Estimates, from a fitted model

For each compound: ML-estimated workfunction [eV]; ML-estimated heat of formation [eV/at.]; ML-estimated point of fusion [K]
Cs2SrZn2C8N8 is 4.6 -0.20 612
CH6OAuBr3 is 5.0 -0.41 369
CaAl6 is 3.8 -0.16 1061
Hg0.95Cu0.05 is 4.3 0.03 355
Nb3Co0.755V0.25S6 is 4.9 -1.19 1580
Zr6Al3N11 is 3.5 -1.69 2238
SeO (selenium monoxide) is 5.5 -0.55 496
La0.5Ce0.5O6.09 is 5.3 -1.34 705
ZnSe0.83S0.17 is 5.1 -0.90 1724
La0.68Sr0.32B6 is 2.5 -0.49 2858
La0.46Mg0.54MnO3 is 5.2 -2.69 1881
K6Te3Bi2Br24 is 5.0 -1.04 681
Cs2SeI6 is 5.0 -0.77 714
N7F4 (space group R3c, rhombohedral) is 5.6 -0.08 121
Tl3TbS3 is 4.1 -1.06 1041
Mg2Cr7O15 is 5.5 -2.35 1948
Ta1.7Nb0.3Se8I is 5.1 -0.51 991
Mn3S is 4.0 -0.42 1406
InRu is 4.5 -0.06 1819
LiCdAu3C6N6 is 5.1 0.27 608
NiSb(PTe3)2 is 5.0 -0.11 753
CH6OGaCl3 is 5.0 -0.72 319
Li3AgC4S4As4 is 4.8 -0.09 706
CeB5.81C0.05 is 2.6 -0.56 2854